Output of a DFT surrogate for materials that may not exist:

tetraarsenic tetraselenide (As4Se4) (No. 14), neutral point defect V_{Se}, at the Se-rich extreme
functional: ML-r2SCAN+rVV10
formation energy: 1.10 eV

Al2InP3 (No. 9), vanadium substitutional on aluminum, at the chemical potential limit most favorable to the defect
functional: ML-r2SCAN+rVV10 with HSE06 band edges
remark: further charges may be stable
formation energy with the Fermi level at midgap: 1.47 eV

Hg5Ta22Ti3(110) slab (No. 75)
functional: ML-r²SCAN
surface energy σ: 2.17 J m-2

RhBiSe(110) slab (No. 198)
functional: ML-r2SCAN+rVV10
surface energy σ: 1.27 J m-2